Machine-learned estimates follow: all values approximate what the named method would give, and none is a calculation or measurement. Some random noise has been added.

Turning to sodium at an interstitial site bound to the vacancy-dopant cluster GaV in diamond cubic Si (Fd-3m), the ML-estimated DFT-HSE06 sequential binding energy (energy with which the preformed neutral cluster holds one further neutral interstitial) amounts to 2.2 eV.
Using ML-estimated DFT-HSE06, we find that the interstitial binding energy (relative to the existing neutral cluster and a distant neutral interstitial, positive if bound) for a dopant-vacancy complex of composition B3V in diamond-cubic Ge (Fd-3m) after capturing the Mo_i defect is 4.65 eV.
Turning to the sulfur interstitial held at a dopant-vacancy complex of composition GeV in Si-I, the ML-estimated DFT-HSE06 trap binding energy (last interstitial only, all species neutral, positive if trapped) amounts to about 5.0 eV.
Estimated binding energy of the added interstitial for the complex formed when interstitial sulfur joins a cluster of two Se substituted next to a vacancy in diamond cubic Si (Fd-3m) (remark: all defects neutral) (ML-estimated DFT-HSE06): 4.1 eV.
As for the chromium interstitial trapped by a vacancy with two P on neighbouring lattice sites in Si-I (remark: all defects neutral), the binding energy of the added interstitial with ML-estimated DFT-HSE06 comes out at about 2.7 eV.
This section concerns an extra zirconium atom between lattice sites added to the dopant-decorated vacancy Sb3V in diamond-cubic Ge, whose attachment energy (one extra neutral interstitial joining a neutral cluster, positive if bound) in ML-estimated DFT-HSE06 is 2.1 eV.
